Task: estimate the ML-r2SCAN result for tetragonal Y$_2$HfIr$_3$ in P4/mmm.
Answer: intraband plasma frequency 4.8 eV

Q: What does ML-r2SCAN give for a neutral missing Sb atom (V$_{Sb}$) in orthorhombic AgSb$_2$Pt$_3$ in Pca2$_1$ (Sb-rich limit)?
A: The E$_{form}$ is 1.8 eV.

Q: What does ML-HSE06 + spin-orbit coupling give for the Zn$_x$Cd$_{1-x}$Te (x = 0.3125)–Zn$_x$Mg$_{1-x}$Te (x = 0.25) heterointerface grown on CdTe(001) (remark: this method failed a lab check)?
A: The valence band step from Zn$_{0.25}$Mg$_{0.75}$Te to Zn$_{0.3125}$Cd$_{0.6875}$Te is 0.5 eV.

Task: estimate the ML-HSE06 result for amorphous Te50Ge10Se36S4 (remark: a learned potential made the glass).
Answer: estimated bandgap energy with band tails omitted 1.5 eV

Q: What does ML-r2SCAN+rVV10 give for the Ag(111)/ML GeS contact?
A: The rigid work of separation is 0.8 J/m2.

Q: What does ML-HSE06 + spin-orbit coupling give for the In$_{0.75}$Ga$_{0.25}$As$_{0.9375}$Sb$_{0.0625}$–Hg$_{0.1875}$Mg$_{0.8125}$Se$_{0.875}$Te$_{0.125}$ heterointerface grown on GaSb(110) (remark: this method failed a lab check)?
A: The valence band step from Hg$_{0.1875}$Mg$_{0.8125}$Se$_{0.875}$Te$_{0.125}$ to In$_{0.75}$Ga$_{0.25}$As$_{0.9375}$Sb$_{0.0625}$ is 1.2 eV.

Q: What does ML-r2SCAN give for Sc3UO4(OF)2·2H2O in P21/c (at 300 K)?
A: The isotopically pure lattice thermal conductivity is 4 W/mK.

Task: estimate the ML-r2SCAN+rVV10 with HSE06 band edges result for Rh(111) on top of Na$_2$O(111).
Answer: n-type Schottky barrier height 2.6 eV

Q: What does ML-r2SCAN+rVV10 give for the (210) facet of orthorhombic ordered GaSb$_{0.5}$As$_{0.5}$ in Pmn2$_1$?
A: The surface energy is 0.7 J/m2.

Task: estimate the ML-r2SCAN+rVV10 result for bilayer Zr$_5$As$_2$Se$_4$ (remark: this method failed a lab check).
Answer: ideal work of separation 0.38 J/m2

Q: What does ML-r2SCAN give for monoclinic ordered AlZn$_2$SbSe$_{1.5}$S$_{0.5}$ in Cm?
A: The effective mass of a hole (m*$_h$) is 0.4 m0.

Task: estimate the ML-r2SCAN result for the (100) facet of orthorhombic Ag$_3$CoAl$_4$ in C222.
Answer: surface energy 1.1 J/m2